crystal; method; remark; Schottky barrier Φn [eV]
W5Si3 on β-Ga2O3(-201); ML-r2SCAN with HSE06 band edges; this method failed a lab check; 0.06
PtSn2 on Si(111), with segregated Sb; ML-r2SCAN with HSE06 band edges; this method failed a lab check; 0.50
LaGe on N-terminated diamond(001); ML-r2SCAN with HSE06 band edges; this method failed a lab check; 3.41
interface between ErAu2 and AlP(001); ML-r2SCAN with HSE06 band edges; "this method failed a lab check; 4f levels left out"; 0.38
interface between LaPb3 and ZnO(10-10); ML-r2SCAN with HSE06 band edges; this method failed a lab check; -0.27
interface between ScCu and diamond(111); ML-r2SCAN with HSE06 band edges; this method failed a lab check; 4.10
ZrIr2 on SiGe(110); ML-r2SCAN with HSE06 band edges; this method failed a lab check; 0.61
interface between BeCo and InP(001); ML-r2SCAN with HSE06 band edges; this method failed a lab check; 0.31
LaSi on Ge(001); ML-r2SCAN with HSE06 band edges; this method failed a lab check; 0.32
La5Si3 on Ga2AsP(001); ML-r2SCAN with HSE06 band edges; this method failed a lab check; 0.76
interface between ScSn2 and Ge(001); ML-r2SCAN with HSE06 band edges; this method failed a lab check; 0.21
interface between ZrC and 4H-SiC(000-1); ML-r2SCAN with HSE06 band edges; this method failed a lab check; 1.77
interface between Ti3Rh5 and Si(001); ML-r2SCAN with HSE06 band edges; this method failed a lab check; 0.57
interface between VIr3 and CdTe(001); ML-r2SCAN with HSE06 band edges; this method failed a lab check; 0.63
interface between ScPd3 and β-Ga2O3(001); ML-r2SCAN with HSE06 band edges; this method failed a lab check; 0.11
interface between LaGa2 and AlGaAs2(110); ML-r2SCAN with HSE06 band edges; this method failed a lab check; 0.82
interface between Au2Ga and α-Ga2O3(0001); ML-r2SCAN with HSE06 band edges; this method failed a lab check; 1.11
interface between YZn and β-Ga2O3(010); ML-r2SCAN with HSE06 band edges; this method failed a lab check; 0.06
interface between Dy and SiGe(001); ML-r2SCAN with HSE06 band edges; "this method failed a lab check; 4f levels left out"; 0.24
interface between Ti5Sn3 and GaAs(001); ML-r2SCAN with HSE06 band edges; this method failed a lab check; 0.61
interface between Ni2Ga3 and AlP(001); ML-r2SCAN with HSE06 band edges; this method failed a lab check; 0.75
MgRh on AlSb(001); ML-r2SCAN with HSE06 band edges; this method failed a lab check; 0.99
interface between Y3Au2 and O-terminated diamond(001); ML-r2SCAN with HSE06 band edges; this method failed a lab check; 3.87
HfN on ZnS(110); ML-r2SCAN with HSE06 band edges; this method failed a lab check; 1.14
interface between ZrNi2Ga and InAlAs2(001); ML-r2SCAN with HSE06 band edges; this method failed a lab check; 0.38
interface between ZrNi and 4H-SiC(000-1); ML-r2SCAN with HSE06 band edges; this method failed a lab check; 1.66
interface between BaSi6 and Si(111); ML-r2SCAN with HSE06 band edges; this method failed a lab check; 0.66
interface between Ag and GaN(10-10); ML-r2SCAN with HSE06 band edges; this method failed a lab check; 1.36
interface between PdGa5 and Si(001), with segregated Be; ML-r2SCAN with HSE06 band edges; this method failed a lab check; 0.60
interface between Ru and AlGaN2(10-10); ML-r2SCAN with HSE06 band edges; this method failed a lab check; 2.18
ZrC on Ge(111); ML-r2SCAN with HSE06 band edges; this method failed a lab check; 0.45
interface between Fe5Si3 and AlN(0001); ML-r2SCAN with HSE06 band edges; this method failed a lab check; 2.39